Estimated by a model fitted to DFT

formula; functional; remark; work of separation W_sep [J/m^2]
L12 VRh3 (110)/tetragonal titanium diantimonide (101) junction; estimated r2SCAN+rVV10; -; 3.56
rhombohedral antimony (0001)/trigonal CaZn2As2 (0001) junction; estimated r2SCAN+rVV10; this method failed a lab check: work of separation; 0.65
face-centered cubic palladium (100)/ζ-Fe2N-type ditungsten carbide (101) junction; estimated r2SCAN+rVV10; -; 4.57
α-B6O (10-11)/cubic potassium chloride (100) junction; estimated r2SCAN+rVV10; -; 0.64
orthorhombic nickel germanide (001)/hexagonal tantalum diboride (10-11) junction; estimated r2SCAN+rVV10; -; 2.19
Fm-3m Pt(111) on P3121 GaPO4(10-12); estimated r2SCAN+rVV10; this method failed a lab check: work of separation; 1.49
cubic YPd3 (110)/cubic V3Ge (110) junction; estimated r2SCAN+rVV10; -; 4.37
hexagonal zinc oxide (11-20)/α-B6O (01-12) junction; estimated r2SCAN+rVV10; -; 3.21
tetragonal AgYTe2 (001)/tetragonal barium trisulfide (100) junction; estimated r2SCAN+rVV10; -; 0.62
hexagonal hafnium diboride (0001)/tetragonal tantalum dioxide (100) junction; estimated r2SCAN+rVV10; -; 3.14
rhombohedral perovskite LaCuO3 (10-14)/cubic LaPt2 (110) junction; estimated r2SCAN+rVV10; -; 3.91
face-centered cubic palladium (100)/cubic cobalt(II,III) oxide (110) junction; estimated r2SCAN+rVV10; this method failed a lab check: work of separation; 2.11
cubic antiperovskite Sr3BiN (110)/tetragonal InGaAs2 (100) [zincblende (110)] junction; estimated r2SCAN+rVV10; -; 0.8
Pm-3m ZrIr3(111) on Pm-3m TiRu(111); estimated r2SCAN+rVV10; -; 4.41
orthorhombic Zr3AlN (010)/monoclinic Cu6Sn5 (001) junction; estimated r2SCAN+rVV10; -; 3.32
tetragonal cadmium tin phosphide (101)/cubic indium phosphide (110) junction; estimated r2SCAN+rVV10; -; 0.97
cubic FeNi3 (111)/bcc cesium (111) junction; estimated r2SCAN+rVV10; -; 0.9
Im-3m Mo(110) on P6/mmm LaZn5(11-21); estimated r2SCAN+rVV10; -; 3.38
tetragonal niobium phosphide (103)/orthorhombic titanium digermanide (111) junction; estimated r2SCAN+rVV10; -; 1.82
CsCl-type ErMg (110)/cubic ruthenium monosilicide (110) junction; estimated r2SCAN+rVV10; this method failed a lab check: work of separation; 3.39
Fm-3m InTe(100) on P21/m HfTe3(001); estimated r2SCAN+rVV10; -; 0.41
NaCl-type protactinium nitride (111)/trigonal SrMg2N2 (0001) junction; estimated r2SCAN+rVV10; this method failed a lab check: work of separation; 2.17
indium monoselenide (0001) [P63/mmc]/tetragonal Ba2ZnN2 (110) junction; estimated r2SCAN+rVV10; -; 0.45
Al(001) on MoN-ended MoN(11−20) (δ-MoN structure); estimated r2SCAN+rVV10; this method has passed no lab check, and failed one on pairs that react; 3.31
hexagonal tantalum diboride (0001)/cubic AuZn (100) junction; estimated r2SCAN+rVV10; -; 3.67
orthorhombic Pd3B (001)/orthorhombic yttrium orthoaluminate (001) junction; estimated r2SCAN+rVV10; this method failed a lab check: work of separation; 1.75
R-3m Y2C(0001) on Im-3m Fe(111); estimated r2SCAN+rVV10; -; 2.74
Im-3m Fe(110) on P42/mnm SnO2(110); estimated r2SCAN+rVV10; this method failed a lab check: work of separation; 2.21
Fm-3m ScSb(100) on C2/c Li3TaO4(001); estimated r2SCAN+rVV10; this method failed a lab check: work of separation; 1.09
Fd-3m YRh2(110) on Fm-3m Ag(111); estimated r2SCAN+rVV10; -; 2.47
P21/m PbTi3O7(001) on R-3m RbLuS2(0001); estimated r2SCAN+rVV10; -; 0.53
tetragonal dimolybdenum nitride (001)/tetragonal lead titanate (210) junction; estimated r2SCAN+rVV10; this method failed a lab check: work of separation; 2.22